* tetragonal CuGa2AsS2 in No. 119, S-site F, at the chemical potential limit most favorable to the defect: ML-r²SCAN with HSE06 band edges (remark: further charges may be stable) formation energy for E_F in the middle of the band gap 1.51 eV
* cubic ordered In0.875Ga0.125P in No. 216, interstitial H, at the chemical potential limit most favorable to the defect: ML-r²SCAN+rVV10 with HSE06 band edges (remark: further charges may be stable) formation energy for E_F in the middle of the band gap 1.53 eV
* cubic ordered Cd0.25Zn0.75Se in No. 215, Cd-site Al, at the chemical potential limit most favorable to the defect: ML-r²SCAN+rVV10 with HSE06 band edges (remark: further charges may be stable) formation energy for E_F in the middle of the band gap -0.43 eV
* orthorhombic K6Ge3As2P15 in No. 19, vacancy on the P sublattice, at the chemical potential limit most favorable to the defect: ML-r²SCAN with HSE06 band edges (remark: further charges may be stable) formation energy for E_F in the middle of the band gap 1.39 eV
* tetragonal Li2ZnGeS4 in No. 82, Ge antisite on the Zn site, at the chemical potential limit most favorable to the defect: ML-r²SCAN with HSE06 band edges (remark: further charges may be stable) formation energy for E_F in the middle of the band gap 1.05 eV
* tetragonal ordered ZnSn0.5Si0.5P2 in No. 82, Sn-site Sb, at the chemical potential limit most favorable to the defect: ML-r²SCAN with HSE06 band edges (remark: further charges may be stable) formation energy for E_F in the middle of the band gap 1.06 eV
* Y3IrO6 in R-3, Pb on Y's site: an ML model of the study of a defect (r²SCAN, against HSE06's band edges) (remark: further charges may be stable) defect formation energy E_f (E_F at midgap, most favorable chemical potentials) -0.34 eV
* BeS in Imm2, Li on Be's site, in the growth that favours it most: ML-r²SCAN+rVV10 with HSE06 band edges (remark: further charges may be stable) formation energy for E_F in the middle of the band gap 0.10 eV
* Ba4PtSe3 in I4/mmm, interstitial H: an ML model of the study of a defect (r²SCAN+rVV10, against HSE06's band edges) (remark: further charges may be stable) defect formation energy E_f (E_F at midgap, most favorable chemical potentials) 1.10 eV
* monoclinic SeSi2As3 in No. 12, vacancy on the As sublattice, at the chemical potential limit most favorable to the defect: ML-r²SCAN+rVV10 with HSE06 band edges (remark: further charges may be stable) formation energy for E_F in the middle of the band gap 1.96 eV
* BeZn7Bi16O32 in P42/mbc, Te on Bi's site, in the growth that favours it most: ML-r²SCAN with HSE06 band edges (remark: further charges may be stable) formation energy for E_F in the middle of the band gap 0.34 eV
* ZrO2 in Pca21, Al on Zr's site, in the growth that favours it most: ML-r²SCAN with HSE06 band edges (remark: further charges may be stable) formation energy for E_F in the middle of the band gap 1.09 eV